# Approximate values from a learned model for materials that may not exist (not simulated directly)

At the ML-r²SCAN and r²SCAN+rVV10 level, HfAl4S8 (P2/m) shows a static dielectric constant κ of 15.2.

At the ML-r²SCANh level, Zn2Cu2Ca3P4 (P-3m1) shows a static dielectric constant κ of 16.3.

At the ML-PBE0 level, MoBiO4 (P-1) shows a static dielectric constant κ of 43.0.

At the ML-r²SCANh level, Sr2ZnTeO6 (Fm-3m) shows a static dielectric constant κ of 18.3.

At the ML-HSE06 level, In4MgCaO8 (P2_1/m) shows a static dielectric constant κ of 12.6.

At the ML-r²SCAN and r²SCAN+rVV10 level, BaNaAsS3 (P2_1/c) shows a static dielectric constant κ of 10.2.

At the ML-r2SCAN level, magnesium metaborate (MgB2O4) (Ama2) shows a static dielectric constant κ of 8.1.

According to ML-r2SCAN, V3Ti3Y2LaN12 (P2) has a static dielectric constant κ of 53.1.

According to ML-r²SCAN and r²SCAN+rVV10, SrAgScTe3 (P21/m) has a static dielectric constant κ of 17.0.

According to ML-PBEsol+U, VInO3 (P-4m2) has a static dielectric constant κ of 23.0.

At the ML-r²SCAN and r²SCAN+rVV10 level, In4Tl2GeSe8 (P4) shows a static dielectric constant κ of 20.9.

According to ML-r²SCAN and r²SCAN+rVV10, cadmium pyrovanadate (Cd2V2O7) (Fd-3m) has a static dielectric constant κ of 204.

According to ML-r²SCANh, C30H30N4O8 (P-1) has a static dielectric constant κ of 4.07.

According to ML-r2SCAN, Ca3ScIrO6 (R-3c) has a static dielectric constant κ of 15.3.

At the ML-r2SCAN level, AgKSeF6 (P312) shows a static dielectric constant κ of 7.4.

According to ML-r²SCAN+rVV10, Y2EuSi2Se8 (P-1) has a static dielectric constant κ of 12.2.